Output of a DFT surrogate for materials that may not exist (not calculations)

monoclinic gallium nickel iron oxide GaNiFeO₅ in P2₁/c / ML-r²SCAN+U / max. atomic-sphere spin moment m_s 3.58 μ_B
trigonal Sc₂C (011̄1)/tetragonal CdZnTe₂ (001) [zincblende (100)] junction, fit 2 / ML-r²SCAN+rVV10 / interface dipole -0.92 eV
Cs4Rb4Ca3In2Sn2Br20 in C2/m / ML-r²SCAN+rVV10 shifted to the HSE06 gap / maximum theoretical PV efficiency for a 0.5-micrometer-thick absorber (direct absorption only) 1.9 %
triclinic actinium nickel chromium oxide Ac₂NiCrO₆ in P1̄ / ML-r²SCAN+U / saturation magnetization 0.303 T
cubic V-Co-Al compound V₃Co₃Al₂ in Pn3̄m / ML-r2SCAN / root mean square (RMS) electron velocity on the Fermi surface 2.30 ×10⁵ m/s
tetragonal Pd-Cu-Ag compound PdCuAg₂ in P4/mmm / ML-r2SCAN / density of states at the Fermi energy 0.272 per eV per atom
orthorhombic strontium yttrium aluminum sulfide Sr₂YAlS₅ in Cmc2₁ / ML-r²SCAN+rVV10 / Poisson's ratio 0.264
tetragonal beryllium gallium aluminum oxide BeGa₂Al₂O₇ in I4̄2m / ML-r2SCAN / E_g (r2SCAN, no SOC) 4.46 eV
rhombohedral gadolinium beryllium phosphide GdBe₃P₃ in R3̄ / ML-r²SCAN shifted to the HSE06 gap / ordinary refractive index at 589 nm 4.06
HfRu5Zn4 in P4/mmm / ML-r2SCAN / reflectivity (633 nm) 47.5 %
monoclinic barium phosphide Ba₂P₃ in P2₁/c / ML-r²SCAN+rVV10 / elastic modulus (E) 59 GPa
BaRu3Mo2 in Pc / ML-r2SCAN / bare intraband plasma frequency ħω_p 3.13 eV
tetragonal TiRh₄Sb₂Ga in P4/mmm / ML-r2SCAN / color coordinate L* 78.2
monoclinic Lu₆MnV₄C₃N₃ in Cm / ML-r2SCAN / total DOS at the Fermi energy calculated with SOC 0.377 per eV per atom
tetragonal La-Ir-Sn-Nb compound LaIr₂SnNb in P4/nmm / ML-r2SCAN / resistivity scaling figure of merit ρλ for the best axis 16.8 ×10⁻¹⁶ Ω m²
triclinic AlIn₂Ni₂MoBr₁₂ in P1̄ / ML-r²SCAN+U+rVV10 / gap to the next-higher conduction band in the same spin channel 0.08 eV
monoclinic Y₄FSi₂S in P2/m / ML-r2SCAN / C33 128 GPa
Ag6TaVSe8 in P-4m2 / ML-r²SCAN+rVV10 and r²SCAN / maximum longitudinal piezoelectric voltage coefficient g_33* 137 mV m/N
monoclinic CaLaGaIrO₆ in Pc / ML-r²SCAN+U and HSE06 / highest shear-mode piezoelectric charge coefficient 3.11 pC/N
monoclinic Hf-Cu-Ga compound Hf₄Cu₂Ga₅ in P2/m / ML-r2SCAN / worst-axis ρ_0λ 26.9 ×10⁻¹⁶ Ω m²
monoclinic rhodium silicide Rh₄Si₅ in P2₁/m / ML-r2SCAN / imaginary part of the interband dielectric function at 5 eV 13.3
orthorhombic Ba₂Ga₃P₃Se₂ in Cmc2₁ / ML-r²SCAN+rVV10 / density ρ 4.81 g/cc
AlGe2Si2As in P3m1 / ML-r²SCAN shifted to the HSE06 gap / c-axis refractive index at 589 nm 3.94
K2Ba3Pt2O6 in Cmmm / ML-r2SCAN / formation energy per atom including spin-orbit coupling -1.92 eV atom⁻¹